formula; symmetry; functional; remark; predicted band gap [eV]
PdTiO4; I41md, tetragonal; ML-HSE06 hybrid DFT; -; 2.0
LiPtTeO6; P-31c, trigonal; ML-HSE06 hybrid DFT; -; 0.0
C8H14N4S; P-1, triclinic; ML-HSE06 hybrid DFT; -; 4.0
KCaHF2; Pnma, orthorhombic; an ML model of an optimally tuned hybrid; -; 8.4
BaC2O2N4·3H2O; P21/c; ML-evGW0; -; 8.4
Cu3MnS3; Fmmm; ML-HSE06 hybrid DFT; -; 0.0
Sr3CaAl8O16; P-1, triclinic; ML-HSE06 hybrid DFT; -; 5.8
BaAg2Se2; C2/m, monoclinic; ML-HSE06 hybrid DFT; -; 1.6
Sr4MgFe2O6Se2; P-4m2; ML-HSE06 hybrid DFT; -; 3.0
SrInAlO4; C2/m, monoclinic; ML-HSE06 hybrid DFT; -; 4.3
Ni4SnAs3; P-6m2; ML-HSE06 hybrid DFT; -; 0.0
LuScTe3; Pnma, orthorhombic; ML-HSE06 hybrid DFT; -; 1.2
Mn(SH)Br; Pmn21, orthorhombic; ML-HSE06 hybrid DFT; -; 3.7
TlInCl6; R-3, rhombohedral; ML-HSE06 hybrid DFT; -; 2.9
RbKSe; Pnma, orthorhombic; ML-HSE06 hybrid DFT; -; 3.1
Mg3Cu4Ga4; R3, rhombohedral; ML-HSE06 hybrid DFT; -; 0.0
TiNiAg3Pd8S5; P1, triclinic; ML-GW (G₀W₀@r²SCAN); -; 0.2
BaCdF4; I41/amd, tetragonal; ML-HSE06 hybrid DFT; -; 6.3
Ag2CoRuP2; Ibam; ML-HSE06 hybrid DFT; -; 0.0
Pr3GaO6; Cmc21, orthorhombic; ML-HSE06 hybrid DFT; 4f levels left out; 5.3
FrPaTe3; Pm-3m, cubic; ML-DD-r²SCANH with spin-orbit coupling; -; 0.8
CsCaAuTe3; Cmcm, orthorhombic; ML-HSE06 hybrid DFT; -; 0.2
LaBe2B2O6F; Pmn21; ML-HSE06 hybrid DFT; -; 7.2
BaTiSb2; Cmcm, orthorhombic; ML-HSE06 hybrid DFT; -; 0.0